Neural-network predictions for materials that may not exist

According to ML-r2SCAN meta-GGA, the Ge_Zr–Zr_Ge double antisite in Zr2Ge [P-62m] (charge: 0) has a site-exchange energy for two neighboring atoms of 4.06 eV.
According to ML-r2SCAN+rVV10, Zn and Zr on each other's sites in BaZr4ZnIn3Se3 [Cm] (charge: 0) has a site-exchange energy for two neighboring atoms of 2.22 eV.
According to ML-r2SCAN meta-GGA, the Ta_Ga–Ga_Ta double antisite in Ta3Cr8Ga [P3m1] (charge: 0) has a site-exchange energy for two neighboring atoms of 0.51 eV.
At the ML-r2SCAN+rVV10 level, the Ho_K–K_Ho double antisite in K9HoTe6 [I4/m] (charge: 0) shows a site-exchange energy for two neighboring atoms of 1.20 eV.
According to ML-r2SCAN meta-GGA, the Ge_Zr–Zr_Ge double antisite in zirconium digermanide (ZrGe2) [Cmcm] (charge: 0) has a site-exchange energy for two neighboring atoms of 3.40 eV.
At the ML-r2SCAN+rVV10 level, Bi and Nd on each other's sites in NdNiBi [F-43m] (charge: 0) shows a site-exchange energy for two neighboring atoms of 5.46 eV.
According to ML-r2SCAN+rVV10, S and O on each other's sites in C11H15N3O3S [P-1] (charge: 0) has a site-exchange energy for two neighboring atoms of 0.75 eV.
At the ML-r2SCAN+rVV10 level, the Se_Ge–Ge_Se double antisite in Cu2PdGeSe4 [I-42m] (charge: 0) shows a site-exchange energy for two neighboring atoms of 2.09 eV.
According to ML-r2SCAN meta-GGA, the Ba_Gd–Gd_Ba double antisite in CaFe2O4-type BaGd2O4 (charge: 0) has a site-exchange energy for two neighboring atoms of 1.94 eV.
At the ML-r2SCAN meta-GGA level, the Nb_Ge–Ge_Nb double antisite in niobium digermanide (NbGe2) [P6_222] (charge: 0) shows a site-exchange energy for two neighboring atoms of 3.96 eV.
According to ML-r2SCAN meta-GGA, Li and V on each other's sites in LiFeV2O7 [Cc] (charge: 0) has a site-exchange energy for two neighboring atoms of 2.38 eV.
At the ML-r2SCAN meta-GGA level, the W_Y–Y_W double antisite in yttrium oxytungstate (Y2WO6) [P2_12_12_1] (charge: 0) shows a site-exchange energy for two neighboring atoms of 2.73 eV.
According to ML-r2SCAN meta-GGA, the Sb_Ca–Ca_Sb double antisite in Ca4SbO(NbO4)3 [P2_1/m] (charge: 0) has a site-exchange energy for two neighboring atoms of 1.30 eV.
At the ML-r2SCAN meta-GGA level, Ag and Ti on each other's sites in AgNiTi(PO4)3 [Cc] (charge: 0) shows a site-exchange energy for two neighboring atoms of 1.43 eV.
According to ML-r2SCAN meta-GGA, the Tm_Sr–Sr_Tm double antisite in Sr2Tm2O5 [Pnma] (charge: 0) has a site-exchange energy for two neighboring atoms of 1.42 eV.
According to ML-r2SCAN meta-GGA, the Co_Li–Li_Co double antisite in Li3Co5Pt8 [P4/mmm] (charge: 0) has a site-exchange energy for two neighboring atoms of 0.40 eV.
According to ML-r2SCAN meta-GGA, the Ba_Sb–Sb_Ba double antisite in Ba5Sb4O15 [P-3m1] (charge: 0) has a site-exchange energy for two neighboring atoms of 5.72 eV.
At the ML-r2SCAN meta-GGA level, the Mn_Si–Si_Mn double antisite in manganese silicide (MnSi) [P2_13] (charge: 0) shows a site-exchange energy for two neighboring atoms of 2.73 eV.
According to ML-r2SCAN meta-GGA, the Si_Cr–Cr_Si double antisite in Zr3Cr6Si5Ge [Cm] (charge: 0) has a site-exchange energy for two neighboring atoms of 1.72 eV.
At the ML-r2SCAN+rVV10 level, the Na_S–S_Na double antisite in FrNa2AsS4 [I-42m] (charge: 0) shows a site-exchange energy for two neighboring atoms of 3.05 eV.
At the ML-r2SCAN meta-GGA level, Pt and V on each other's sites in VPtP [P-62m] (charge: 0) shows a site-exchange energy for two neighboring atoms of 1.75 eV.
At the ML-r2SCAN meta-GGA level, the Ca_Si–Si_Ca double antisite in CaSi9Bi4O25 [P2_1/c] (charge: 0) shows a site-exchange energy for two neighboring atoms of 3.43 eV.
According to ML-r2SCAN meta-GGA, the Ac_Os–Os_Ac double antisite in Ac3Os [Fddd] (charge: 0) has a site-exchange energy for two neighboring atoms of 3.32 eV.
According to ML-r2SCAN+rVV10, the Ag_Ge–Ge_Ag double antisite in Ag2GeTe3 [Imm2] (charge: 0) has a site-exchange energy for two neighboring atoms of 0.93 eV.
At the ML-r2SCAN meta-GGA level, the Ni_Ir–Ir_Ni double antisite in IrNi2Sn [Fm-3m] (charge: 0) shows a site-exchange energy for two neighboring atoms of -0.11 eV.
At the ML-r2SCAN meta-GGA level, the H_C–C_H double antisite in C4H8N2O2 [Pbca] (charge: 0) shows a site-exchange energy for two neighboring atoms of 1.26 eV.
At the ML-r2SCAN meta-GGA level, Lu and Ta on each other's sites in LuTaO4 [C2/c] (charge: 0) shows a site-exchange energy for two neighboring atoms of 2.31 eV.
According to ML-r2SCAN meta-GGA, Mn and Tm on each other's sites in TmMn4P12 [Im-3] (charge: 0) has a site-exchange energy for two neighboring atoms of 3.33 eV.
At the ML-r2SCAN meta-GGA level, the Cu_Zn–Zn_Cu double antisite in Tm2Cu2Zn15 [R-3m] (charge: 0) shows a site-exchange energy for two neighboring atoms of -0.11 eV.
At the ML-r2SCAN+rVV10 level, Cl and O on each other's sites in Pb4(LaO3)Cl6·H2O [P21/m] (charge: 0) shows a site-exchange energy for two neighboring atoms of 2.49 eV.
At the ML-r2SCAN meta-GGA level, a single Sn ↔ V site swap in VCoSn [F-43m] (charge: 0) shows a site-exchange energy for two neighboring atoms of 2.39 eV.
According to ML-r2SCAN meta-GGA, the Pd_Te–Te_Pd double antisite in Pd3Te2 [Cmcm] (charge: 0) has a site-exchange energy for two neighboring atoms of 2.12 eV.